Estimates for ideal, clean interfaces

Ir3Ge7(100) (Im-3m)/BaTiO3(100) (Amm2) by ML-predicted r2SCAN+rVV10 (remark: this method failed a lab check: work of separation) → interface separation energy 1.06 J/m2
Pnma Cr3C2(101) on Cmc21 BaMgF4(010) by ML-predicted r2SCAN+rVV10 (remark: this method failed a lab check: work of separation) → interface separation energy 0.84 J/m2
As(0001) (R-3m)/RbYS2(10-14) (R-3m) by ML-predicted r2SCAN+rVV10 (remark: this method failed a lab check: work of separation) → interface separation energy 0.32 J/m2
MgPd(111) (Pm-3m)/Ar(100) (Fm-3m) by ML-predicted r2SCAN+rVV10 (remark: this method failed a lab check: work of separation) → interface separation energy 0.19 J/m2